Output of a DFT surrogate for possibly hypothetical materials (not simulated directly).

1. KTaO3/Sr0.5Ca0.5Sn0.25Ti0.75O3 heterojunction (substrate: SrZr0.25Ti0.75O3(001)): an ML model of a dielectric-dependent hybrid+SOC (remark: this method failed a lab check) valence band offset (KTaO3 relative to Sr0.5Ca0.5Sn0.25Ti0.75O3) -0.11 eV
2. Be9Ru2Ni(112) surface (space group P-4m2): ML-r2SCAN vacuum work function 4.93 eV
3. amorphous Si59Co19Ta14B8 oxide: ML-r²SCAN+rVV10 (remark: a learned potential made the glass) E 61 GPa
4. Mg2InGa2 (space group P4/mbm), (100) surface: ML-r2SCAN surface energy σ 0.64 J m-2
5. I-42m Cu2CdGeTe4(001) on Cmcm BaZnOS(110): ML-r²SCAN+rVV10 with HSE06 band edges valence band offset (Cu2CdGeTe4 relative to BaZnOS) 0.77 eV
6. cubic RuAl(100)/orthorhombic Te2SO7(010): ML-r²SCAN+rVV10 with HSE06 band edges (remark: this method failed a lab check) electron Schottky barrier 1.31 eV
7. MnCaGe (space group P4/nmm): ML-HSE06 predicted band gap 0.35 eV
8. amorphous Ge53Si10Te10Se27: ML-r²SCAN+D3 (remark: a learned potential made the glass) energy of formation -0.03 eV per atom
9. Sr4Gd3B13O28 (space group P-3): ML-r2SCAN ΔH_f -3.01 eV per atom
10. C49-TiSi2/β-Ga2O3(100) Schottky junction: ML-r2SCAN interfacial energy σ -1.55 J m-2
11. amorphous Zr69Ba31 oxide: ML-r²SCAN+rVV10 (remark: a learned potential made the glass) E 87 GPa
12. TaGe2/3C-SiC(001) Schottky junction: ML-r²SCAN with HSE06 band edges (remark: this method failed a lab check) electron Schottky barrier 0.49 eV
13. tetragonal InGaAs2(112) [zincblende (110)] on top of tetragonal CuAlSe2(110): ML-r²SCAN+rVV10 with HSE06 band edges valence band offset (InGaAs2 relative to CuAlSe2) 0.72 eV
14. SnTi2(116) surface (space group I4/mmm): ML-r2SCAN vacuum work function 4.12 eV
15. Mo2Zr (space group P6_3/mmc): ML-r2SCAN ΔH_f -0.10 eV per atom
16. LaYO4 (space group C2/c), neutral vacant La site, La-rich: ML-r2SCAN formation enthalpy 13.43 eV
17. NbSe3 (space group P21/c), Cl on Se's site: ML-r²SCAN+rVV10 with HSE06 band edges (remark: further charges may be stable) charge-state transition level (0/+) referenced to the VBM 0.30 eV
18. Sc3CoC4/diamond(110) Schottky junction: ML-r2SCAN interfacial energy σ 3.38 J m-2
19. amorphous P0.66Al0.34O1.911N0.166: ML-r²SCAN+rVV10 (remark: a learned potential made the glass) volumetric mass density 2.56 g/cm^3
20. GaMnP2O8(001) surface (space group P2_1/m), from the bulk band edges: ML-HSE06 E_vac − E_VBM 9.40 eV
21. amorphous Al11Sb6Se83: ML-HSE06 (remark: a learned potential made the glass) predicted energy gap excluding band tails 1.89 eV
22. AgMo2O4 (space group Pbcm), neutral Ag vacancy, Ag-rich: ML-r2SCAN formation enthalpy 0.31 eV
23. amorphous 66K2O·27Ga2O3·7La2O3: ML-r²SCAN+rVV10 (remark: a learned potential made the glass) volumetric mass density 3.81 g/cm^3
24. KInTe4 (space group Pnma): ML-r²SCAN+rVV10 bulk elastic modulus 19.5 GPa
25. Cu2YO4 (space group I4_1/a): ML-r²SCANh (remark: without LO-TO splitting) highest-frequency Γ mode without LO–TO splitting 657 cm⁻¹
26. monoclinic Ni3Sn4(100)/cubic ZnS(111)A: ML-r²SCAN+rVV10 (remark: this method failed a lab check) work of separation (WoS) 1.56 J m-2
27. MgZr3Tc2 (space group Pm): ML-r2SCAN bulk elastic modulus 117 GPa
28. IrTiGe (space group I-4m2): ML-r2SCAN predicted band gap 0.00 eV
29. RhNiMn3Hf3 (space group Cmmm): ML-r2SCAN ΔH_f -0.36 eV per atom
30. Os2FeGe (space group Fm-3m): ML-r2SCAN bulk elastic modulus 283 GPa
31. amorphous Co47P42Ge11: ML-r2SCAN (remark: a learned potential made the glass) volumetric mass density 6.33 g/cm^3
32. MgF2 (space group P4_2/nmc): ML-r2SCAN predicted band gap 7.59 eV